Calculated results with some random noise added

approximate HSE06 predicts that the germanium-carbon pair (Ge(Si)–C(i)) in 4H-carborundum has a pair binding energy (Ge(Si) (q = 0) + C(i) (q = -2) → (Ge(Si)-C(i)) (q = -2), energy cost of separating the pair) of -0.35 eV.
approximate HSE06 gives a gallium substitutional on zirconium in m-zirconium(IV) oxide a (0/1-) charge transition level above the VBM of 0.3 eV.
approximate r²SCAN predicts that Pd(i) diffusion in orthorhombic yttrium(III) fluoride (Pnma) (+2 charge state, unpaired electrons: 2) (remark: If the spin changes on the way, to 0 unpaired electrons, the barrier in HSE06 could be as low as 1.63 eV) has a migration energy (E_m) parallel to [0 1 0] of 1.41 eV.
approximate HSE06 predicts that the chlorine-chlorine pair (Cl(S)–Cl(S)) in 2H-moly disulfide has a pair binding energy (neutral pair from neutral constituents, energy cost of separating the pair) of 0.44 eV.
approximate HSE06 predicts that the boron-fluorine pair (B(Si)–F(O)) in hafnium(IV) silicate (I41/amd) (remark: the host may rearrange around F_O(-1)) has a pair binding energy (n-type limit, E_F = E_c, energy cost of separating the pair) of -0.44 eV.
approximate HSE06 gives La on Hf's site in monoclinic HfO2 (P21/c) (remark: the host may rearrange around La_Hf(+1); the host may rearrange around La_Hf(+2)) a (2+/1+) charge transition level above the VBM of -0.15 eV.
approximate HSE06 gives the carbon-zirconium pair (C(O)–Zr(Si)) in α-quartz silicon(IV) oxide (P3221) a pair binding energy (C(O) (q = 0) + Zr(Si) (q = 0) → (C(O)-Zr(Si)) (q = 0), energy cost of separating the pair) of -0.28 eV.
approximate HSE06 gives Ga on Al's site next to interstitial H in α-Al2O3 (R-3c) (remark: some electrons of Ga_Al–H_i(-2) may be the host's own) a (1-/2-) charge transition level above the VBM of 8.07 eV.
approximate HSE06 gives W on Hf's site next to a vacancy of Zr in HfZrO4 (Pc) (an ordered alloy) (remark: v_Zr can rearrange into a lower defect; a level of W_Hf–v_Zr may be missing) a pair binding energy (W(Hf) (q = +1) + V(Zr) (q = -4) → (W(Hf)-V(Zr)) (q = -3), energy cost of separating the pair) of 1.31 eV.
approximate HSE06 predicts that the nitrogen-oxygen pair (N(P)–O(P)) in indium monophosphide has a (1+/0) charge transition level above the VBM of 1.18 eV.
approximate HSE06 predicts that the hafnium-magnesium pair (Hf(Al)–Mg(Al)) in aluminium nitride has a pair binding energy (Hf(Al) (q = +1) + Mg(Al) (q = -1) → (Hf(Al)-Mg(Al)) (q = 0), energy cost of separating the pair) of 0.62 eV.
approximate r²SCAN gives vacancy-mediated silver diffusion on the aluminum sublattice in aluminium an energy barrier for three-dimensional migration of 1.06 eV.
approximate HSE06 gives C on Ga's site next to a vacancy of Ga in wurtzite GaN (P63mc) a pair binding energy (C(Ga) (q = +1) + V(Ga) (q = -3) → (C(Ga)-V(Ga)) (q = -2), energy cost of separating the pair) of 2.82 eV.
approximate HSE06 gives the titanium-vacancy pair (Ti(Mg)–V(O)) in magnesium monoxide a (3+/2+) charge transition level above the VBM of 2.34 eV.
approximate HSE06 gives the phosphorus-silicon pair (P(C)–Si(C)) in carbon (Fd-3m) (remark: the host may rearrange around P_C–Si_C(-3)) a pair binding energy (n-type limit, E_F = E_c, energy cost of separating the pair) of -0.34 eV.
approximate HSE06 predicts that the carbon-hafnium pair (C(O)–Hf(In)) in c-diindium trioxide has a pair binding energy (C(O) (q = +2) + Hf(In) (q = +1) + 3 e⁻ → (C(O)-Hf(In)) (q = 0), energy cost of separating the pair) of -0.35 eV.
approximate HSE06 predicts that Li on Zn's site next to a vacancy of Zn in wurtzite ZnO (P63mc) has a (0/1-) charge transition level below the CBM of 1.34 eV.
approximate HSE06 gives the lithium-sulfur pair (Li(Ga)–S(O)) in monoclinic gallium sesquioxide (remark: Li_Ga–S_O(+4) has rearranged away from the named sites; S_O(+4) may not be converged; the host may rearrange around S_O(+4)) a pair binding energy (Li(Ga) (q = 0) + S(O) (q = +4) → (Li(Ga)-S(O)) (q = +4), energy cost of separating the pair) of 5.8 eV.
approximate r²SCAN predicts that vacancy-mediated titanium diffusion on the calcium sublattice in fluorite-type calcium difluoride (Fm-3m) (neutral) has an energy barrier for three-dimensional migration of 1.39 eV.
approximate HSE06 gives the fluorine-hydrogen pair (F(O)–H(i)) in α-tin(II) oxide a pair binding energy (neutral pair from neutral constituents, energy cost of separating the pair) of 0.49 eV.
approximate HSE06 predicts that Pd(i) diffusion in gallium(III) antimonide (neutral) has an energy barrier for three-dimensional migration of 0.37 eV.
approximate HSE06 predicts that the vacancy-hydrogen pair (V(P)–H(i)) in gallium monophosphide (remark: v_P–H_i can rearrange into a lower defect; v_P can rearrange into a lower defect) has a pair binding energy (neutral pair from neutral constituents, energy cost of separating the pair) of 3.1 eV.
approximate HSE06 predicts that Al on Si's site next to La on Zr's site in ZrSiO4 (I41/amd) (remark: Al_Si–La_Zr(+2) can rearrange into a lower defect; the host may rearrange around Al_Si–La_Zr(+2); the host may rearrange around Al_Si–La_Zr(+1)) has a (2+/1+) charge transition level above the VBM of -0.75 eV.
approximate HSE06 predicts that a zinc divacancy (V(Zn)–V(Zn)) in zinc telluride (remark: v_Zn–v_Zn can rearrange into a lower defect) has a (2-/3-) charge transition level above the VBM of 0.89 eV.
approximate r²SCAN predicts that As(i) diffusion in β-trisilicon tetranitride (P63/m) (-1 charge state) has a migration energy (E_m) parallel to [0 0 1] of 0.49 eV.
approximate HSE06 predicts that the vacancy-hydrogen pair (V(Si)–H(i)) in zinc-blende Si0.5Ge0.5 (F-43m) (ordered alloy) has a pair binding energy (V(Si) (q = 0) + H(i) (q = +1) → (V(Si)-H(i)) (q = +1), energy cost of separating the pair) of 1.49 eV.
approximate HSE06 predicts that the nitrogen–vacancy pair (N(Si)–V(Si)) in elemental silicon has a pair binding energy (N(Si) (q = +1) + V(Si) (q = 0) → (N(Si)-V(Si)) (q = +1), energy cost of separating the pair) of 2.03 eV.
approximate r²SCAN gives Si(i) diffusion in zinc-blende boron monoarsenide (F-43m) (+2 charge state) (remark: In r2SCAN a form with the displaced host atom further from the guest, or the host further rearranged, lies up to 0.8 eV below the lowest compact form) an energy barrier for three-dimensional migration of 1.43 eV.
approximate r²SCAN gives F(i) diffusion in hcp cobalt metal (P63/mmc) an energy barrier for three-dimensional migration of 0.02 eV.
approximate HSE06 predicts that Zn(i) diffusion in cuprite red copper oxide (Pn-3m) (neutral) has an energy barrier for three-dimensional migration of 0.67 eV.
approximate HSE06 gives the hydrogen-hydrogen pair (H(i)–H(i)) in quartz-type germanium(IV) oxide (remark: the host may rearrange around H_i(-1)) a pair binding energy (H(i) (q = -1) + H(i) (q = +1) → (H(i)-H(i)) (q = 0), energy cost of separating the pair) of 2.12 eV.